Estimates from a network trained on simulations for known or invented materials (not calculations):

When BiHf3Si3BO16 (P-4m2) is calculated with ML-r2SCAN+rVV10, the hole mass is 2.61 m_e.

When the 6H-SiC(0001)/Pt2Si interface is calculated with ML-r2SCAN with HSE06 band edges (remark: this method failed a lab check), the electron barrier is 1.54 eV.

When Al0.875Ga0.125As0.1875P0.8125/AlP (substrate: GaP(001)) is calculated with ML-HSE06 + spin-orbit coupling (remark: this method failed a lab check), the hole barrier from the first layer into the second is 0.26 eV.

We ran ML-r2SCAN+rVV10 on amorphous Si0.75La0.17Nb0.08O1.955 (remark: a learned potential made the glass) and found that its density is 3.22 g/cm³.

When Sb(0001) on Zr-ended CaZrO3(010) (orthorhombic perovskite structure) is calculated with ML-r2SCAN+rVV10 (remark: this method failed a lab check), the work of separation is 0.43 J/m².

When InxGa1−xAs (x = 0.125)/GaP (substrate: In0.875Al0.125P(001)) is calculated with ML-HSE06 + spin-orbit coupling (remark: this method failed a lab check), the electron barrier from the first layer into the second is 0.24 eV.

When Sc6Al3Cu9Au16 (P-4m2) is calculated with ML-r2SCAN meta-GGA, the predicted band gap is 0.00 eV.

We ran ML-HSE06 hybrid DFT on amorphous Si80Ti20 oxynitride with 20% N (remark: a learned potential made the glass) and found that its predicted gap with tail states is 3.28 eV.

We ran ML-r2SCAN meta-GGA on amorphous Al–Ta–Si–Ti–O (20.2 at.% Al, 7.1 at.% Ta, 5 at.% Si, 3.2 at.% Ti and 64.5 at.% O) (remark: a learned potential made the glass) and found that its formation energy is -3.05 eV/atom.

When F-43m InP(110) on top of Pmc21 TmGaN2(010) [wurtzite (10-10)] is calculated with ML-r2SCAN+rVV10 with HSE06 band edges (remark: 4f levels left out), the valence offset (film less substrate) is 0.74 eV.

We ran ML-r2SCAN meta-GGA on an amorphous SiO2/HfO2 stack with an oxide layer whose cations are 75% magnesium and 25% phosphorus (remark: a learned potential made the glass; this method failed a lab check; the HfO2 is largely crystalline) and found that its threshold shift is -0.314 V.

We ran ML-HSE06 + spin-orbit coupling on Al0.5625Ga0.4375Sb/InAs on Al0.4375Ga0.5625Sb(001) (remark: this method failed a lab check) and found that its hole barrier from the first layer into the second is 0.32 eV.

We ran ML-r2SCAN+rVV10 on Ce(001) on a baddeleyite-structured ZrO2(001) substrate (remark: this method failed a lab check) and found that its work of separation is 2.09 J/m².

When Nb2Th4N3 (P-3m1) is calculated with ML-DFT (PBEsol), the predicted band gap is 0.00 eV.

We ran ML-r2SCAN meta-GGA on LaRh3Bi2 (P21/m) and found that its plasma frequency is 2.76 eV.

When Ca4Sn16Te5Se15 (I-42m) is calculated with ML-HSE06 hybrid DFT, the predicted band gap is 0.63 eV.